Estimated by a model fitted to DFT

Q: What does surrogate r²SCAN+rVV10 give for Ta<sub>5</sub>B<sub>6</sub>(010) [Cmmm] covered by Ag(100) [Fm-3m]?
A: The work of separation W<sub>sep</sub> is 2.8 J/m².